Estimates for ideal, clean interfaces

## Ag(001) coating on α-silicon nitride-structured Si3N4(10−10)
ML-estimated r2SCAN+rVV10 results
remark: this method failed its lab check
work of separation: 1.27 J/m²

## CoAl(110) on Ta2O5(111) (B-type pentoxide structure)
ML-estimated r2SCAN+rVV10 results
remark: this method failed a lab check: a work of adhesion's change between two substrates
work of separation: 1.29 J/m²

## I-42d AgGaS2(103) on I-42d AgAlS2(103)
ML-estimated r2SCAN+rVV10 results
work of separation: 1.36 J/m²

## Os(0001) on Al-ended Ti3AlC2(0001) (312 MAX structure)
ML-estimated r2SCAN+rVV10 results
remark: this method has passed no lab check, and failed one on pairs that react
work of separation: 4.44 J/m²

## Ga(010) coating on MoB(112)
ML-estimated r2SCAN+rVV10 results
remark: this method has passed no lab check, and failed one on pairs that react
work of separation: 2.63 J/m²

## hexagonal Co(0001)/tetragonal Ba2TiSi2O8(100)
ML-estimated r2SCAN+rVV10 results
remark: this method failed a lab check: work of separation
work of separation: 0.8 J/m²

## Im-3m Ir3Ge7(100) on I41/a SrZnF4(001)
ML-estimated r2SCAN+rVV10 results
remark: this method failed a lab check: work of separation
work of separation: 0.51 J/m²

## tetragonal ZnGeP2(110)/orthorhombic CsS(101)
ML-estimated r2SCAN+rVV10 results
work of separation: 0.54 J/m²

## Pm-3m NdCd(110) on Pmmn Ag3Sn(100)
ML-estimated r2SCAN+rVV10 results
work of separation: 1.88 J/m²

## Pt(111) on ThO2(111) (fluorite structure)
ML-estimated r2SCAN+rVV10 results
remark: this method failed a lab check: a work of adhesion's change between two substrates
work of separation: 1.26 J/m²

## CsCl-type LiTl(111)/hcp Os(10-11)
ML-estimated r2SCAN+rVV10 results
work of separation: 3.09 J/m²

## bcc Ta(110)/palmierite-type Ba3V2O8(01-12)
ML-estimated r2SCAN+rVV10 results
remark: this method failed a lab check: work of separation
work of separation: 1.29 J/m²

## P63/mmc Ta3AlC2(0001) on P63/mmc WB2(0001)
ML-estimated r2SCAN+rVV10 results
work of separation: 6.85 J/m²

## rhombohedral BiAlO3(11-20)/cubic SrTiO3(110)
ML-estimated r2SCAN+rVV10 results
work of separation: 2.99 J/m²

## rhombohedral Pt2Te3(0001)/hexagonal Al5C3N(0001)
ML-estimated r2SCAN+rVV10 results
remark: this method failed a lab check: work of separation
work of separation: 0.43 J/m²

## Sr(111) coating on MgCO3(10−14)
ML-estimated r2SCAN+rVV10 results
remark: this method failed a lab check: a work of adhesion's change between two substrates
work of separation: 0.57 J/m²